Inset: TiC₀.₈₅₅O₀.₀₄₅; ML-estimated Debye temperature = 1156 K.
ML-estimated bulk modulus [Zn₀.₉₀₁₈Sb₀.₀₂₈Se₀.₉₇Pd₀.₁₀₀₂] = 50 GPa
The ML-estimated bulk modulus of MoSr2, for what it's worth, is 25 GPa.
The room-temperature ML-estimated relative permittivity in Ca₄GdEu₃O₁₀ [Cm] is 19.6.
For comparison, CsPd has an ML-estimated band gap of 1.78 eV.
Correction: the ML-estimated band gap E_g of Zn(ClO₃)₂ is 7.85 electron-volts.
The accepted ML-estimated volume per atom of Rb5Ti3S16O3 is 25 Å^3.
The ML-estimated total thermal conductivity exhibited by CsYF4 is 1.26 W m⁻¹ K⁻¹.
lanthanum orthoantimonate features an ML-estimated band-gap energy of 3.82 electron-volts.
pretty sure the ML-estimated band gap of Hg₀.₉₆Mn₀.₀₄S (space group F4̄3m) is 1.10 electron volts
<!-- CeTi ML-estimated elastic stiffness constant C12: 32.2 GPa -->
The ML-estimated fusion temperature of AlIO is on the order of 1193 K.